## orthorhombic NbVNi [Amm2], single Ni ↔ V site swap, charge: 0
ML-r²SCAN results
formation energy of a close antisite pair: 0.31 eV

## monoclinic Pa5Hf [C2/m], neutral v_{Pa}, Pa-rich growth conditions
ML-r²SCAN results
defect formation enthalpy ΔH_f: 1.94 eV

## KPF6 [P-421m]
ML-r²SCAN results
shear modulus G: 7.1 GPa

## monoclinic C15H18Cl2O [C2]
ML-r2SCAN+rVV10 results
hole effective mass m_h*: 10.7 m_e